Machine-learning estimates, not calculations

At the ML-estimated HSE level, silicon replacing molybdenum paired with niobium replacing molybdenum (Si_{Mo}–Nb_{Mo}) in molybdenite (MoS2) [P63/mmc, no. 194] shows an association energy for Nb_{Mo}′ + Si_{Mo}′ ⇌ (Nb_{Mo}–Si_{Mo})′′ (positive if bound) of -0.4 eV.
At the ML-HSE level, strontium replacing zirconium paired with indium replacing zirconium (Sr_{Zr}–In_{Zr}) in monoclinic ordered Hf0.5Zr0.5O2 [Pc, no. 7] (modeled as an ordered alloy) shows an association energy for In_{Zr}× + Sr_{Zr}•• ⇌ (In_{Zr}–Sr_{Zr})•• (positive if bound) of 0.35 eV.
At the ML-predicted HSE level, oxygen replacing carbon paired with barium replacing silicon (O_{C}–Ba_{Si}) in 4H-SiC shows an association energy for neutral pair from neutral constituents (positive if bound) of 5.66 eV.
At the ML-HSE level, Lu on W's site next to Si on W's site in 2H-WSe2 [P63/mmc] shows an association energy for Fermi level in the middle of the gap (positive if bound) of 0.3 eV.
At the ML-predicted HSE level, nitrogen replacing oxygen paired with cadmium replacing gallium (N_{O}–Cd_{Ga}) in beta-Ga2O3 [C2/m, no. 12] (remark: shallow levels aren't counted) shows a (2+/1+) level relative to the valence band maximum of 1.4 eV.
At the ML-HSE level, Fe on Sn's site next to Li on Sn's site in rutile SnO2 [P42/mnm] (remark: shallow levels aren't counted) shows a (2+/1+) level relative to the valence band maximum of 0.18 eV.
According to surrogate HSE, sodium replacing boron paired with a nitrogen-on-boron antisite (Na_{B}–N_{B}) in h-BN [P63/mmc, no. 194] has an association energy for Fermi level at the valence band maximum (positive if bound) of 2.37 eV.
According to estimated HSE, iron replacing hafnium paired with barium replacing hafnium (Fe_{Hf}–Ba_{Hf}) in monoclinic HfO2 [P21/c, no. 14] (remark: shallow levels aren't counted) has a (0/1−) level relative to the valence band maximum of 1.1 eV.
According to estimated HSE, a nitrogen interstitial defect paired with a hydrogen interstitial defect (N_{i}–H_{i}) in corundum (Al2O3) (remark: shallow levels aren't counted) has a (1+/0) level relative to the valence band maximum of 2.28 eV.
At the ML-HSE level, a fluorine interstitial defect paired with carbon replacing gallium (F_{i}–C_{Ga}) in GaN shows an association energy for Fermi level at the conduction band minimum (positive if bound) of 1.48 eV.
According to ML-HSE, an iron interstitial defect paired with a carbon interstitial defect (Fe_{i}–C_{i}) in AlN has an association energy for C_{i}•••• + Fe_{i}• ⇌ (C_{i}–Fe_{i})••••• (positive if bound) of -1.87 eV.
At the estimated HSE level, magnesium replacing boron paired with aluminum replacing boron (Mg_{B}–Al_{B}) in zinc blende BAs shows an association energy for Fermi level in the middle of the gap (positive if bound) of -0.13 eV.
At the ML-HSE level, a hydrogen interstitial defect paired with tellurium replacing oxygen (H_{i}–Te_{O}) in fluorite CeO2 shows an association energy for Te_{O}′ + H_{i}× ⇌ (Te_{O}–H_{i})′ (positive if bound) of 0.65 eV.
At the estimated HSE level, a cobalt interstitial defect paired with silver at a substitutional site (Co_{i}–Ag_{Si}) in Si shows an association energy for neutral pair from neutral constituents (positive if bound) of 1.4 eV.
At the estimated HSE level, tin replacing zinc paired with niobium replacing gallium (Sn_{Zn}–Nb_{Ga}) in monoclinic ZnGaInO4 [P2/m, no. 10] (modeled as an ordered alloy) (remark: shallow levels aren't counted) shows a (3+/2+) level relative to the valence band maximum of 2.56 eV.
At the ML-HSE level, the nitrogen–vacancy pair moving on the oxygen sublattice in tetragonal ZrO2 (q=+1) shows a migration barrier of 1.17 eV.
According to surrogate r²SCAN, Ti migration by the vacancy mechanism in Al [Fm-3m] (fcc, on Al's site, paired with a vacancy of Al) has a migration barrier of 1.52 eV.
According to ML-HSE, tin replacing silicon paired with tin replacing silicon (Sn_{Si}–Sn_{Si}) in beta-Si3N4 [P63/m, no. 176] has an association energy for Fermi level in the middle of the gap (positive if bound) of -0.18 eV.
According to estimated HSE, a fluorine interstitial defect paired with a missing silicon atom (F_{i}–v_{Si}) in α-quartz SiO2 [P3221, no. 154] (remark: shallow levels aren't counted) has a (1−/3−) level relative to the valence band maximum of 5.03 eV.
At the ML-estimated HSE level, a nickel interstitial defect paired with fluorine replacing antimony (Ni_{i}–F_{Sb}) in GaSb (remark: shallow levels aren't counted) shows a (0/2−) level relative to the valence band maximum of 0.59 eV.
At the surrogate HSE level, beryllium replacing yttrium paired with arsenic replacing yttrium (Be_{Y}–As_{Y}) in C-type Y2O3 shows an association energy for neutral pair from neutral constituents (positive if bound) of 2.11 eV.
At the estimated HSE level, a manganese interstitial defect paired with barium replacing magnesium (Mn_{i}–Ba_{Mg}) in MgO (remark: shallow levels aren't counted) shows a (1+/0) level relative to the valence band maximum of 4.61 eV.
According to ML-estimated HSE, a chlorine interstitial defect paired with oxygen replacing arsenic (Cl_{i}–O_{As}) in CuAu-I ordered In0.5Ga0.5As [P-4m2, no. 115] (modeled as an ordered alloy) has an association energy for neutral pair from neutral constituents (positive if bound) of 1.62 eV.
According to ML-estimated HSE, a nitrogen interstitial defect paired with a lithium interstitial defect (N_{i}–Li_{i}) in sphalerite (ZnS) has an association energy for Li_{i}• + N_{i}′ ⇌ (Li_{i}–N_{i})× (positive if bound) of 1.14 eV.